Estimated by a model fitted to DFT

Nb5Ge3(101) [I4/mcm]/PdCoO2(0001) [R-3m] interface | surrogate r2SCAN+rVV10 | work of separation: 5 J/m²
SrRuO3(010) [Pnma]/ZrGe(110) [Pnma] interface | surrogate r2SCAN+rVV10 | work of separation: 3.2 J/m²
Ti3Al(0001) [P6_3/mmc]/Ge2ON2(100) [Cmc2_1] interface | surrogate r2SCAN+rVV10 (remark: this method failed a lab check: work of separation) | work of separation: 4.1 J/m²
Pt3Ge2(001) [Pnma]/Nb3Au(111) [Pm-3n] interface | surrogate r2SCAN+rVV10 | work of separation: 4 J/m²
Fd-3m LaMg2(110) on P63/mmc Ru(10-10) | surrogate r2SCAN+rVV10 | work of separation: 3.8 J/m²
Pm-3m Ni3Si(100) on Pa-3 SrN2O6(100) | surrogate r2SCAN+rVV10 (remark: this method failed a lab check: work of separation) | work of separation: 0.8 J/m²
MoN(10-10) [P6_3mc]/SrO(100) [Fm-3m] interface | surrogate r2SCAN+rVV10 (remark: this method failed a lab check: work of separation) | work of separation: 0.8 J/m²
SmRh(111) [Pm-3m]/Cs2TeBr6(111) [Fm-3m] interface | surrogate r2SCAN+rVV10 (remark: this method failed a lab check: work of separation) | work of separation: 1.5 J/m²